A fitted model's guesses for real and hypothetical materials:

ML-r²SCAN+rVV10 with HSE06 band edges gives a body-centered cubic Na(110) contact to trigonal SiO₂(011̄1) (remark: this method failed a lab check) an electron barrier of 2.1 eV.
ML-DFT (r2SCAN) predicts that the (10-11) surface of CsTiTa2S6 [P63/mcm] has a surface energy of 0.4 J/m².